Pm-3m TiIr3(110) on Fm-3m Al(110) | ML-r²SCAN+rVV10 | Φ(TiIr3) − Φ(Al): 0.61 eV
Cmcm BaPd(010) on I4/mmm TiH2(101) | ML-r²SCAN+rVV10 | Φ(BaPd) − Φ(TiH2): -1.98 eV
MoB2(01-12) (R-3m) on Ta2C(0001) (P-3m1), coincidence cell 2 | ML-r²SCAN+rVV10 | Φ(MoB2) − Φ(Ta2C): -0.50 eV
Immm Nb3B4(001) on I4/mmm WSi2(101) | ML-r²SCAN+rVV10 | Φ(Nb3B4) − Φ(WSi2): -1.07 eV